# Surrogate-model predictions for materials that may not exist (not first-principles results)

When the fluorite-type DyH2(111)/cubic BAs(100) interface is calculated with ML-r2SCAN+rVV10 with HSE06 band edges (remark: this method failed a lab check; 4f levels left out), the electron barrier is 1.4 eV.
When the fluorite-type NiSi2(110)/rhombohedral AlF3(01-12) interface is calculated with ML-r2SCAN+rVV10 with HSE06 band edges (remark: this method failed a lab check), the electron barrier is 2.6 eV.
We ran ML-r2SCAN+rVV10 with HSE06 band edges on the hexagonal Sr(10-11)/orthorhombic AlGaN2(010) [wurtzite (10-10)] interface (remark: this method failed a lab check) and found that its electron barrier is 2.0 eV.
When the cubic YMg(110)/rhombohedral GeTe(11-20) interface is calculated with ML-r2SCAN+rVV10 with HSE06 band edges (remark: this method failed a lab check), the electron barrier is 0.4 eV.
We ran ML-r2SCAN+rVV10 with HSE06 band edges on Pnma TiSi(210) on Im-3 RuP3(100) (remark: this method failed a lab check) and found that its electron barrier is 0.5 eV.
When the orthorhombic HfSi2(010)/cubic CaTe(100) interface is calculated with ML-r2SCAN+rVV10 with HSE06 band edges (remark: this method failed a lab check), the electron barrier is 0.4 eV.
We ran ML-r2SCAN+rVV10 with HSE06 band edges on the trigonal Ti2O(0001)/hexagonal AlN(10-10) interface (remark: this method failed a lab check) and found that its electron barrier is 2.4 eV.
We ran ML-r2SCAN+rVV10 with HSE06 band edges on the β-W(100)/hexagonal BeO(11-20) interface (remark: this method failed a lab check) and found that its electron barrier is 4.7 eV.
When the rhombohedral Bi(0001)/cubic BaSnO3(100) interface is calculated with ML-r2SCAN+rVV10 with HSE06 band edges (remark: this method failed a lab check), the electron barrier is 0.1 eV.
We ran ML-r2SCAN+rVV10 with HSE06 band edges on Pmmn TaNi3(010) on P-4m2 InGaP2(100) [zincblende (110)], fit 2 (remark: this method failed a lab check) and found that its electron barrier is 0.9 eV.
When Fm-3m Ir(110) on F-43m AlAs(110) is calculated with ML-r2SCAN+rVV10 with HSE06 band edges (remark: this method failed a lab check), the electron barrier is 0.9 eV.
We ran ML-r2SCAN+rVV10 with HSE06 band edges on the C40 TaGe2(10-10)/cubic GaP(100) interface (remark: this method failed a lab check) and found that its electron barrier is 1.4 eV.
We ran ML-r2SCAN+rVV10 with HSE06 band edges on the tetragonal Sn(110)/hexagonal CaAgP(10-10) interface (remark: this method failed a lab check) and found that its electron barrier is 0.1 eV.
We ran ML-r2SCAN+rVV10 with HSE06 band edges on the monoclinic CuAl(10-1)/spinel ZnCr2O4(111) interface (remark: this method failed a lab check) and found that its electron barrier is 1.7 eV.
We ran ML-r2SCAN+rVV10 with HSE06 band edges on the hexagonal MoC(10-10)/rhombohedral TlSbTe2(10-14) interface (remark: this method failed a lab check) and found that its electron barrier is 0.0 eV.
When Pm-3m ScAl3(100) on Pm-3m ScF3(110) is calculated with ML-r2SCAN+rVV10 with HSE06 band edges (remark: this method failed a lab check), the electron barrier is 1.6 eV.
We ran ML-r2SCAN+rVV10 with HSE06 band edges on Cmcm YGe3(001) on I4/m Ba2CaWO6(101) (remark: this method failed a lab check) and found that its electron barrier is 0.9 eV.
When the hexagonal Ti(0001)/orthorhombic Si2N2O(010) interface is calculated with ML-r2SCAN+rVV10 with HSE06 band edges (remark: this method failed a lab check), the electron barrier is 3.2 eV.
We ran ML-r2SCAN+rVV10 with HSE06 band edges on the Cu3Au-type PaIr3(110)/cubic C(100) interface, fit 2 (remark: this method failed a lab check) and found that its electron barrier is 4.3 eV.
We ran ML-r2SCAN+rVV10 with HSE06 band edges on the bcc Li(100)/tetragonal BaWO4(001) interface (remark: this method failed a lab check) and found that its electron barrier is 0.6 eV.
We ran ML-r2SCAN+rVV10 with HSE06 band edges on the hexagonal Be(0001)/defect chalcopyrite ZnAl2Se4(100) interface (remark: this method failed a lab check) and found that its electron barrier is 1.5 eV.
We ran ML-r2SCAN+rVV10 with HSE06 band edges on the cubic Laves phase ZrW2(100)/δ-ZnCl2(110) interface (remark: this method failed a lab check) and found that its electron barrier is 1.3 eV.
We ran ML-r2SCAN+rVV10 with HSE06 band edges on P63/mmc AuSn(10-11) on R-3c GaF3(01-12) (remark: this method failed a lab check) and found that its electron barrier is 0.6 eV.
When Pm-3m ZrIr3(100) on P21/c HfO2(10-1) is calculated with ML-r2SCAN+rVV10 with HSE06 band edges (remark: this method failed a lab check), the electron barrier is 2.0 eV.
When the fcc Co(100)/monoclinic Bi2Se3O10(100) interface is calculated with ML-r2SCAN+rVV10 with HSE06 band edges (remark: this method failed a lab check), the electron barrier is 1.8 eV.
When P213 PdGa(111) on Pnma Cd2GeAs4(100) is calculated with ML-r2SCAN+rVV10 with HSE06 band edges (remark: this method failed a lab check), the electron barrier is 0.6 eV.
When the hexagonal TaSi2(0001)/tetragonal TlInTe2(100) interface is calculated with ML-r2SCAN+rVV10 with HSE06 band edges (remark: this method failed a lab check), the electron barrier is 0.1 eV.
We ran ML-r2SCAN+rVV10 with HSE06 band edges on the monoclinic TaS3(10-1)/Sr2SnO4(001) [I4/mmm] interface (remark: this method failed a lab check) and found that its electron barrier is 3.3 eV.
We ran ML-r2SCAN+rVV10 with HSE06 band edges on the hexagonal Ti2AlC(0001)/orthorhombic SiS2(010) interface (remark: this method failed a lab check) and found that its electron barrier is 2.2 eV.
We ran ML-r2SCAN+rVV10 with HSE06 band edges on the hexagonal Pd2Si(11-21)/rhombohedral Sb2Te3(0001) interface (remark: this method failed a lab check) and found that its electron barrier is -0.2 eV.
We ran ML-r2SCAN+rVV10 with HSE06 band edges on P-3m1 Ta2C(01-11) on Fd-3m Si(110) (remark: this method failed a lab check) and found that its electron barrier is 0.5 eV.
When the cubic Fe(110)/cubic MgTe2(100) interface is calculated with ML-r2SCAN+rVV10 with HSE06 band edges (remark: this method failed a lab check), the electron barrier is 1.1 eV.